Output of a DFT surrogate:

With ML-r2SCAN+U, we obtain for Ca2 Co1 Mn2 O14 Si4 [I4/mmm] a formation energy of -2.80 eV per atom.

Calculations on KCsCaSiS4 [P21] (temperature: 300) with ML-r²SCAN yield a mean lattice thermal conductivity with one isotope of each element at 300 K by the Boltzmann equation in r2SCAN of 0.58 W/(m K).

Calculations on I4/mmm In(101) on F-43m ZrCoBi(110) with ML-r2SCAN+rVV10 (remark: this method failed a lab check) yield a work of separation of 1.79 J/m².

With ML-HSE06, we obtain for W on Nb's site in LuNbO4 [C2/c] (remark: further charges may be stable) a transition level above valence band (0/-1) of 4.63 eV.

Calculations on cubic BaO(100) covered by cubic KMgF3(100) with ML-r2SCAN+rVV10 with HSE06 band edges yield a valence offset (film less substrate) of -4.06 eV.

Calculations on Er2InFe16Si4 [P4/mbm] with ML-r²SCAN yield a shear modulus of 59 GPa.

With ML-r2SCAN+rVV10 with HSE06 band edges, we obtain for monoclinic V2O5(001) covered by cubic HfN(100) (remark: this method failed a lab check) an electron barrier of 0.27 eV.

With ML-r2SCAN+rVV10, we obtain for a (011)-oriented B8 F32 Gd1 Li1 Mg2 surface [P-1] a surface energy of 0.32 J/m².

With ML-r2SCAN+rVV10 with HSE06 band edges, we obtain for cubic CaO(100) covered by cubic KBr(100) a valence offset (film less substrate) of -1.38 eV.

With ML-r²SCAN, we obtain for amorphous Ti15.8Y10.5Si8.8O64.9 (remark: a learned potential made the glass) a formation energy of -3.22 eV/atom.

Calculations on bilayer Pt2TlSe3 with ML-r2SCAN+rVV10 (remark: this method failed a lab check) yield a work of separation of 0.478 J/m².

Calculations on the (110) face of yttrium thallium silicide Y3TlSi [Pm-3m] with ML-r²SCAN yield a surface energy of 1.20 J/m².

Calculations on Ti4CoGa3 intermetallic [P4/mmm] with ML-r²SCAN (remark: without LO-TO splitting) yield a highest zone-center phonon frequency of 307 cm⁻¹.

Calculations on the (010) face of dysprosium molybdenum carbide DyMoC2 [Pnma] with ML-r²SCAN yield a surface energy of 2.06 J/m².

Calculations on AuS [P4/nmm] with ML-r2SCAN+rVV10 yield a plasma frequency of 4.37 eV.

With ML-r2SCAN+rVV10, we obtain for amorphous Al68Zr18La14 oxide (remark: a learned potential made the glass) a Young's modulus of 129 GPa.